Estimates for ideal, clean interfaces

ML-r2SCAN+rVV10 gives TiSi2 (010) [Cmcm]/PrHg (111) [Pm-3m] an ideal work of separation of 2.37 J/m^2. ML-r2SCAN+rVV10 predicts that NbN (100) [Fm-3m]/Bi (01-12) [R-3m] has an ideal work of separation of 0.98 J/m^2.